A fitted model's guesses for real and hypothetical materials (not calculations):

ML-DFT-r2SCAN predicts that Pd₄BiSn (I4mm) has a bulk modulus B0 of 124 GPa.

ML-r2SCAN with HSE06's shift gives non-crystalline aluminum tellurium oxide (Te/(Al+Te) = 0.03) (remark: a learned potential made the glass; this method failed a lab check) an estimated Tauc band gap of 5.20 eV.

ML-HSE06+SOC gives the In₀.₁₂₅Al₀.₁₈₇₅Ga₀.₆₈₇₅N–ZnO heterointerface, strained to InN (0001) (remark: this method failed a lab check) a valence-band edge of In₀.₁₂₅Al₀.₁₈₇₅Ga₀.₆₈₇₅N above that of ZnO of 0.03 eV.

an ML model of a dielectric-dependent hybrid+SOC predicts that the β-Ga₂O₃–β-Ga₀.₅Al₁.₅O₃ heterointerface, strained to β-Al₁.₂₅In₀.₂₅Ga₀.₅O₃ (010) (remark: this method failed a lab check) has a valence-band edge of β-Ga₂O₃ above that of β-Al₁.₅Ga₀.₅O₃ of 0.14 eV.

ML-DFT-r2SCAN predicts that a neutral rhodium vacancy defect in Rh₂B₃ (P6₃/mmc) (at the Rh-rich extreme) has a ΔEf of 2.95 eV.

ML-r2SCANh predicts that KNa₂Si₂SbSe₆ (P1) has a high-frequency dielectric constant ε∞ of 5.12.

ML-DFT-r2SCAN gives Mg₂In₃FeO₈ (R3) (remark: without LO-TO splitting) a highest phonon wavenumber at q = 0 (without LO–TO splitting) of 626 cm^-1.

ML-DFT-r2SCAN predicts that Y2VMoSi2C (Cm) has a bulk modulus B0 of 131 GPa.

ML-DFT-HSE06 gives Ba₈Sn₄Te₃Se₉ (P-3m1) an estimated bandgap of 1.21 eV.

ML-DD-r2SCANH with spin-orbit coupling predicts that HfMn₅Cr₂Se₂S₈ (R3) has an estimated bandgap of 1.47 eV.

ML-r2SCAN with HSE06's shift predicts that amorphous Y58Ti15Hf15Zr12 oxynitride with 5% N (remark: a learned potential made the glass; this method failed a lab check) has an estimated Tauc band gap of 4.10 eV.

an ML model of a learned potential gives non-crystalline Ge–As–Te–S (34 at.% Ge, 20 at.% As, 17 at.% Te and 29 at.% S) a mass per unit volume of 4.21 g cm⁻³.

ML-r2SCAN+rVV10 predicts that non-crystalline Ca–Ge–Se (45 at.% Ca, 7 at.% Ge and 48 at.% Se) (remark: a learned potential made the glass) has a ΔEf of -1.48 eV/atom.

ML-r2SCAN+rVV10 predicts that a CuZn(110)/B-ended aluminium diboride-structured ZrB₂(0001) stack (remark: this method failed a lab check) has a work of separation of 3.77 J/m².

ML-DFT-HSE06 predicts that InBF₄ (indium(I) tetrafluoroborate) (Pnma) has a high-frequency dielectric constant ε∞ of 2.40.

ML-HSE06+SOC gives the Ga₀.₅In₀.₅As–In₀.₈₇₅Al₀.₁₂₅As₀.₃₇₅P₀.₆₂₅ heterointerface, strained to InAs₀.₃₁₂₅P₀.₆₈₇₅ (110) (remark: this method failed a lab check) a valence-band edge of In₀.₅Ga₀.₅As above that of In₀.₈₇₅Al₀.₁₂₅As₀.₃₇₅P₀.₆₂₅ of 0.33 eV.

ML-DFT-r2SCAN gives amorphous Hf49Se47Ti4 oxide (remark: a learned potential made the glass) a total dielectric constant (electronic + ionic) of 12.2.

ML-DFT-r2SCAN gives a KMgBi(10-11) slab (P6₃/mmc) an E_vac − E_VBM of 3.18 eV.

ML-DFT-r2SCAN gives the Sn_Zn + Zn_Sn antisite pair in Zn₄GaSn (F-43m) (charge: 0) an energy required to interchange two atoms on nearby lattice sites of 0.24 eV.

ML-HSE06 on a learned potential's paths gives lithium vacancy migration in LiTmO₂ (lithium thulium oxide) (R-3m) (ion charge: 1, path: the easiest) a diffusion barrier of 0.57 eV.

ML-r2SCAN+rVV10 with HSE06 band edges gives tetragonal ZrO₂(001)/K₂Se₃(100) a valence-band edge of ZrO₂ above that of K₂Se₃ of -2.77 eV.

ML-RPBE predicts that a NiCoSnGe(110) slab (F-43m) has an Ead of O using RPBE of 0.62 eV.

ML-r2SCAN+rVV10 gives non-crystalline TiGaON (23.4 at.% Ti, 19.2 at.% Ga, 21.3 at.% O and 36.2 at.% N) (remark: a learned potential made the glass) a tensile modulus of 144 GPa.

ML-DFT-HSE06 predicts that Na₇Zr₄Cd₂C₂₁O₂₉ (Pm-3n) has an estimated bandgap of 0.00 eV.